Output of a DFT surrogate for possibly hypothetical materials (not simulated directly):

With ML-HSE06 with spin–orbit coupling, we obtain for the InGaAs (In content 12.5%)/InAlP (In content 50%) heterojunction on GaAs0.5625Sb0.4375(110) (remark: this method failed a lab check) a conduction band offset ΔE_c (positive if lower in In0.125Ga0.875As) of 0.62 eV.

With ML-DFT-r2SCAN, we obtain for Ca3FeNi3Ir4Ru (C222) a G of 61 GPa.

With ML-r2SCAN+rVV10, we obtain for Rb2PdBr2Cl2 (Cmmm) a hole eff. mass of 4.8 m_e.

With ML-r2SCAN+rVV10 with HSE06 band edges, we obtain for Ia-3 Lu2O3 (110) with a P4/nmm InBi (102) overlayer (remark: this method failed a lab check) an n-SBH of 2.43 eV.

With ML-DFT-r2SCAN, we obtain for a-HfSiO4 covered by CoZr (remark: a learned potential made the glass; this method failed a lab check) a gate electrode EWF of 3.87 eV.

Calculations on a (110) slab of AgVSO6 (P-1) with ML-DFT-r2SCAN yield a surface energy σ of 0.27 J m-2.

Calculations on the NaTaO3 (120)/Ba (110) interface with ML-r2SCAN+rVV10 (remark: this method failed a lab check) yield a work of separation (WoS) of 1.32 J m-2.

Calculations on Pm-3m MgAu (110) deposited on Fm-3m Ar (111) with ML-r2SCAN+rVV10 (remark: this method failed a lab check) yield a work of interfacial separation of 0.16 J m-2.